Compound; Space group; Case; Method; Remark; Result
Lu2MoO6; P212121; -; ML-r2SCAN; -; predicted band gap 3.00 eV
ZrTl2Te12Mo6Se3; P21/m; -; ML-HSE06+D3; -; predicted band gap 0.86 eV
YTe deposited on AlGaN2(0001); -; -; ML-r2SCAN with HSE06 band edges; this method failed a lab check; Schottky barrier Φ_n 0.86 eV
NaSrBiSe3; P21/m; V_Se×, Se-rich; ML-r2SCAN+rVV10; -; E_form 2.48 eV
ScYB2N4; R-3m; -; ML-r2SCAN; -; predicted band gap 2.48 eV
a-Si0.68La0.27B0.05O1.338N0.335; -; -; ML-r2SCAN+rVV10; a learned potential made the glass; density ρ 3.77 g/cm^3
La10Zn6O21; Pm; (10-3) slab; ML-r2SCAN+U; -; surface energy γ 0.94 J/m²
Li6Co2O7; P-1; -; ML-r2SCAN+U; -; predicted band gap 1.29 eV
BiScSe3; Pnma; -; ML-r2SCAN and r2SCAN+rVV10; -; ε_∞ 10.3
a-Ge13Si62Se25; -; -; ML-r2SCAN; a learned potential made the glass; ε_s 12.9
Na7CaSi8O7N9; P1; -; ML-HSE06; -; predicted band gap 4.84 eV
AlGeSe3 in bilayer form; -; -; ML-r2SCAN+rVV10; this method failed a lab check; work of separation W_sep 0.249 J/m²
NaLuW2O8; I-4; (110) surface; ML-r2SCAN; -; surface energy γ 0.79 J/m²
Im-3m Nb(110) on R-3m MgCN2(01-12); -; -; ML-r2SCAN+rVV10 with HSE06 band edges; this method failed a lab check; Schottky barrier Φ_n 1.75 eV
RbTi2N3; Cmc21; V_N; ML-HSE06; further charges may be stable; (0/-1) CTL above the VBM 2.58 eV
K2TlBiSb8C8; I41/a; -; ML-r2SCAN; -; high-frequency dielectric constant ε_∞ (r2SCAN) 8.7